a LaInO3(110)/Ni2Ge(001) junction was studied in ML-r²SCAN+rVV10 (remark: this method failed a lab check), where its ideal work of separation equals 1.92 J/m2.
Within ML-r2SCAN, Zr2CoNi (P4/mmm) is found to have an enthalpy of formation of -0.30 eV atom⁻¹.
Within ML-r2SCAN, Y2Cu3InGa4 (P-4m2) is found to have a rigidity modulus of 46.3 GPa.
Within ML-HSE06, HgNiSe2 (P1) is found to have a predicted bandgap of 0.90 eV.
Cd3Cr2O7 (I4/mmm) was studied in ML-r²SCAN+U, where its predicted bandgap equals 0.35 eV.
Within ML-r²SCAN+rVV10, the ZrN(001)/Ca(001) interface (remark: this method failed a lab check) is found to have an ideal work of separation of 1.18 J/m2.
Within ML-r²SCAN+rVV10 with HSE06 band edges, Sc2C(0001) on a MgO(100) substrate (remark: this method failed a lab check) is found to have a barrier height Φ_Bn of 1.95 eV.
a-Si0.6Ta0.34Al0.06O2.14 was studied in ML-r2SCAN (remark: a learned potential made the glass), where its low-frequency dielectric constant equals 6.91.
BaCaScGaSnO3 (P4/nmm) was studied in ML-r2SCAN, where its rigidity modulus equals 40.0 GPa.
Within ML-r²SCAN+rVV10, amorphous W18Te12Se70 (remark: a learned potential made the glass) is found to have an E of 21.3 GPa.
A vanadium dopant on a Mg site in BaMg2P2 (P-3m1) was studied in ML-HSE06 (remark: further charges may be stable), where its (0/1−) defect level above the top of the valence band equals 1.79 eV.
Within ML-r²SCAN+rVV10, Na(110) on LaInO3(010) (orthorhombic perovskite structure) (remark: this method failed a lab check) is found to have an ideal work of separation of 1.97 J/m2.
Within ML-r²SCAN+rVV10, a-Si0.34Hf0.33Te0.33O2 (remark: a learned potential made the glass) is found to have a density of 5.43 g/cm³.
a (1-21)-oriented Rb6CrCuBr5Cl6 surface (P-1) (from the bulk band edges) was studied in ML-r²SCAN+rVV10, where its ionisation energy equals 5.45 eV.
Within ML-r2SCAN, a-Ta0.57Te0.43O2.285 (remark: a learned potential made the glass) is found to have a low-frequency dielectric constant of 20.8.
TaCoRuIn (P-6m2) was studied in ML-r2SCAN, where its plasma frequency equals 2.49 eV.
Sn_Rb in RbRhTe2 (R-3m) was studied in ML-HSE06 (remark: further charges may be stable), where its (0/1−) defect level above the top of the valence band equals 0.79 eV.
Li6SnGe (P4/mmm) was studied in ML-PBEsol, where its intrinsic resistivity at 300 K equals 15.9 μΩ-cm.
Within ML-r²SCAN+rVV10, two-layer SiH (remark: this method failed a lab check) is found to have a W_sep of 0.155 J/m2.
Cr as a dilute alloying solute in Mn (I-43m) was studied in ML-r2SCAN, where its impurity solution energy relative to its pure element equals -0.16 eV.
TaAl4BiO9 (R-3) was studied in ML-HSEsol, where its enthalpy of formation equals -2.83 eV atom⁻¹.
LuTa5C6 (C2/m) was studied in ML-r2SCAN, where its rigidity modulus equals 226 GPa.
MgNi4O8 (R3m) was studied in ML-r²SCAN and HSE06, where its static dielectric constant κ equals 10.8.
Within ML-r²SCAN+rVV10, Na3PaSn2Te6 (I41/a) is found to have an effective mass of holes of 0.66 m₀.
Within ML-r2SCAN, a (011)-oriented Ba2B2O5 surface (P21/c) (from the bulk band edges) is found to have an ionisation energy of 4.55 eV.
Within ML-r²SCAN+rVV10, a-SiHfTaOxNy (Si:Hf:Ta = 48:35:17, O:N = 30:70) (remark: a learned potential made the glass) is found to have a formation energy per atom (E_form) of -1.85 eV atom⁻¹.
Within ML-HSE06, C14H16N10O8S2 (P-1) is found to have a predicted bandgap of 3.10 eV.
a (401)-oriented HgSr7I8F56 surface (C2/m) was studied in ML-r²SCAN+rVV10, where its specific surface energy equals 0.26 J/m2.
Sr3Sc2Sb4 (C2/m) was studied in ML-r²SCAN+rVV10, where its conduction-band effective mass equals 1.25 m₀.
The (010) surface of Si8Au5B4 (Cmmm) was studied in ML-r2SCAN, where its r²SCAN adsorption energy of H2O equals -0.57 eV.
ZrO2 with a MoSr metal gate, with 7 interfacial O atoms per nm² was studied in ML-r2SCAN (remark: a learned potential made the glass; this method failed a lab check), where its effective metal work function equals 3.51 eV.
Within ML-r²SCAN+rVV10 with HSE06 band edges, the BaF2(111)/CuAu(101) interface is found to have a barrier height Φ_Bn of 3.85 eV.